# Estimates from a network trained on simulations (not first-principles results)

Formula  Functional  Remark  Mass per unit volume [g/cm³]
melt-quenched amorphous ZrSnZnMgOx (Zr:Sn:Zn:Mg = 34:31:19:16)  ML-r2SCAN+rVV10  a learned potential made the glass  5.60
melt-quenched amorphous yttrium hafnium strontium oxide (Hf/(Y+Hf+Sr) = 0.08, Sr/(Y+Hf+Sr) = 0.02)  ML-r2SCAN+rVV10  a learned potential made the glass  5.46
amorphous Si38Sr26Al22Ti14 oxide  ML-r2SCAN+rVV10  a learned potential made the glass  3.26
a-Fe–Co–B (60 at.% Fe, 14 at.% Co and 26 at.% B)  ML-r²SCAN  a learned potential made the glass  7.42
melt-quenched amorphous aluminum gallium tantalum oxide (Ga/(Al+Ga+Ta) = 0.07, Ta/(Al+Ga+Ta) = 0.07)  ML-r2SCAN+rVV10  a learned potential made the glass  3.87
melt-quenched amorphous SiBTaOx (Si:B:Ta = 64:26:10)  ML-r2SCAN+rVV10  a learned potential made the glass  2.70
amorphous Sb84In10Ga6 oxide  ML-r2SCAN+rVV10  a learned potential made the glass  5.85
melt-quenched amorphous As–Sb–P–Te (16 at.% As, 31 at.% Sb, 19 at.% P and 34 at.% Te)  ML-r2SCAN+rVV10  a learned potential made the glass  5.42
melt-quenched amorphous hafnium titanium lanthanum oxide (Ti/(Hf+Ti+La) = 0.12, La/(Hf+Ti+La) = 0.1)  ML-r2SCAN+rVV10  a learned potential made the glass  8.52
amorphous Ge69Fe31 oxide  ML-r2SCAN+rVV10  a learned potential made the glass  4.02
melt-quenched amorphous tungsten silicon oxide (Si/(W+Si) = 0.09)  ML-r2SCAN+rVV10  a learned potential made the glass  5.11
melt-quenched amorphous ZnInSnHfOx (Zn:In:Sn:Hf = 41:34:15:10)  ML-r2SCAN+rVV10  a learned potential made the glass  6.77
melt-quenched amorphous yttrium aluminum oxide (Y0.9Al0.1O1.5)  ML-r2SCAN+rVV10  a learned potential made the glass  4.96
a-Ni–B (69 at.% Ni and 31 at.% B)  ML-r²SCAN  a learned potential made the glass  8.06
melt-quenched amorphous Hf-Y-Al-O-N (cation ratio Hf:Y:Al = 60:22:18, N/(N+O) = 0.17)  ML-r2SCAN+rVV10  a learned potential made the glass  7.75
melt-quenched amorphous Ge–As–Te (8 at.% Ge, 18 at.% As and 74 at.% Te)  ML-r2SCAN+rVV10  a learned potential made the glass  5.47